# Values estimated by a neural network for known or invented materials (not calculations)

1. Pd₃PtS₆Tl₂ in P3̄m1: ML-r²SCAN+D4 elastic shear modulus 18.0 GPa
2. IrRu2Au6 in P-3m1: ML-r2SCAN meta-GGA elastic shear modulus 40.2 GPa